## SrLi8Ca3Si3Ge (P-43m, #215), Na_Ca
ML-HSE06 results
remark: further charges may be stable
(0/1-) acceptor level above the valence band: 0.00 eV

## V2MoO8 (Cm), V on Mo's site
ML-DD-RSH-CAM results
remark: further charges may be stable
(0/1-) acceptor level above the valence band: 1.76 eV

## InGaP2 (I-42d, #122), P_In
ML-DD-RSH-CAM results
remark: further charges may be stable
(0/1-) acceptor level above the valence band: 1.85 eV

## potassium bifluoride (I4/mcm, #140), Dy_K
ML-DD-RSH-CAM results
remark: further charges may be stable; 4f levels left out
(0/1-) acceptor level above the valence band: 9.34 eV

## SrSb2F12 (P-1, #2), vanadium-for-Sb substitution
ML-HSE06 results
remark: further charges may be stable
(0/1-) acceptor level above the valence band: 4.84 eV

## Gd2Y4Be3O12 (I4/mmm, #139), Y_i
ML-r2SCAN with HSE06 band edges results
remark: further charges may be stable
(0/1-) acceptor level above the valence band: 4.88 eV

## InGa7N9 (P-6, #174), V_In
ML-HSE06 results
remark: further charges may be stable
(0/1-) acceptor level above the valence band: 1.13 eV

## Pb3Hf2S7 (Cmc21, #36), Fe_S
ML-HSE06 results
remark: further charges may be stable
(0/1-) acceptor level above the valence band: 1.35 eV